Neural-network predictions for known or invented materials:

compound & symmetry & system & method & surface energy per unit area [J/m²] \\
\hline
Mg$_{32}$TeSe$_{25}$S$_{6}$ & P$\bar{6}$m2 & (20$\bar{2}$1)-oriented surface & ML-GGA-PBEsol & 0.6 \\
Zr2Ag2Se5 & P3m1 & (0001) surface & ML-r²SCAN+rVV10 & 0.3 \\
Fe$_{7}$Co$_{3}$Al$_{10}$ & P2/m & (101)-oriented surface & ML-GGA-PBEsol & 2.5 \\
Be$_{4}$Nb$_{4}$O$_{11}$ & P4/mmm & (001)-oriented surface & ML-r²SCAN & 1.3 \\
Sc2SnS & R3m & (0001) surface & ML-r²SCAN+D4 & 1.3 \\
ScTa$_{16}$Ti$_{5}$N$_{6}$ & P4/mbm & (110)-oriented surface & ML-r²SCAN & 2.5 \\
LiMnCrO$_{4}$ & P3$_{1}$21 & (01$\bar{1}$2)-oriented surface & ML-r²SCAN+U & 1.3 \\
MgWN$_{2}$ & R$\bar{3}$m & (10$\bar{1}$10)-oriented surface & ML-r²SCAN & 1.5 \\
boron oxyfluoride & Pnma & (100)-oriented surface & ML-r²SCAN+U & 0.1 \\
SrPd$_{3}$Tl$_{2}$ & P6mm & (21$\bar{3}$2)-oriented surface & ML-r²SCAN & 0.9 \\
Pr4RuAg & F-43m & (100) surface & ML-r²SCAN+rVV10 & 1.1 \\
Be4GaFe2Si7B8 & P4/mmm & (112) surface & ML-r²SCAN & 1.5 \\
Ac$_{3}$Sb$_{4}$ & Cmcm & (114)-oriented surface & ML-r²SCAN+rVV10 & 0.8 \\
triclinic Mo$_{16}$Zn$_6$KSO$_{56}$ & P1, triclinic & (010) slab & ML-r²SCAN & 0.3 \\
MnNi$_{2}$PtN & P4/mmm & (113)-oriented surface & ML-r²SCAN & 1.8 \\
IrTa$_{7}$Nb$_{7}$ReO$_{40}$ & P1 & (100)-oriented surface & ML-r²SCAN & 0.8 \\
Al2OsO5 & P-1 & (100) surface & ML-r²SCAN & 1.5 \\
CuSbP$_{2}$Se$_{6}$ & R$\bar{3}$ & (10$\bar{1}$4)-oriented surface & ML-r²SCAN+rVV10 & 0.3 \\
Sr$_{2}$CrNbO$_{6}$ & P2$_{1}$/c & (010)-oriented surface & ML-r²SCAN+U & 1.5 \\
Hf$_{2}$Ni$_{4}$IrN$_{2}$ & P2/m & (001)-oriented surface & ML-r²SCAN & 1.7 \\
Sc$_{5}$Sb$_{4}$Te & Immm & (121)-oriented surface & ML-r²SCAN+rVV10 & 0.7 \\
ZnCaSe2 & Pmn21 & (100) surface & ML-r²SCAN & 0.5 \\
YNi$_{2}$Si$_{2}$ & P$\bar{3}$m1 & (10$\bar{1}$1)-oriented surface & ML-r²SCAN & 1.6 \\
Zr$_{2}$SnSi$_{3}$ & Cmcm & (111)-oriented surface & ML-r²SCAN & 1.3 \\
FeCo$_{4}$Ni$_{3}$ & P$\bar{6}$m2 & (10$\bar{1}$0)-oriented surface & ML-r²SCAN & 2.3 \\
Tm$_{12}$V$_{10}$As$_{9}$S$_{21}$ & I422 & (100)-oriented surface & ML-LDA & 1.1 \\
kesterite Ag$_{2}$ZnSnTe$_{4}$ & - & (100)-oriented surface & ML-r²SCAN+rVV10 & 0.5 \\
HfZr2Co2 & P4/mbm & (100) surface & ML-r²SCAN & 2.0 \\
Cd(SH)2 & Fdd2 & (110) surface & ML-r²SCAN & 0.2 \\
Ga5FeRh3Au & Cm & (310) surface & ML-r²SCAN & 1.2 \\
chromium(II) selenide & P4$_{2}$/m & (120)-oriented surface & ML-r²SCAN & 0.4 \\
Ti$_{6}$NbRh$_{5}$ & Immm & (010)-oriented surface & ML-r²SCAN & 2.1 \\